Estimates for ideal, clean interfaces

surrogate r2SCAN+rVV10 run on hexagonal Ru(0001)/hexagonal CdS(0001)A (remark: this method failed a lab check: work of separation) finished: work of separation = 2.22 J/m²
surrogate r2SCAN+rVV10 run on P6/mmm ThNi2(10-10) on Pm-3m LaCd(110) finished: work of separation = 2.9 J/m²
surrogate r2SCAN+rVV10 run on cubic Ni(110)/cubic TiC(100) finished: work of separation = 2.99 J/m²
surrogate r2SCAN+rVV10 run on hexagonal ZrTe(11-20)/hexagonal Ru(10-10) finished: work of separation = 3.13 J/m²
surrogate r2SCAN+rVV10 run on tetragonal MnF₂(110)/tetragonal TbAsO₄(100) finished: work of separation = 0.86 J/m²
surrogate r2SCAN+rVV10 run on hexagonal Ti₂GaN(0001)/monoclinic NbAs₂(10-1) finished: work of separation = 3.42 J/m²
surrogate r2SCAN+rVV10 run on Pm-3m PrMg(110) on F-43m BN(110) (remark: this method failed a lab check: work of separation) finished: work of separation = 1.51 J/m²
surrogate r2SCAN+rVV10 run on tetragonal Mo₂B(101)/rhombohedral NaScO₂(10-14) (remark: this method failed a lab check: work of separation) finished: work of separation = 1.11 J/m²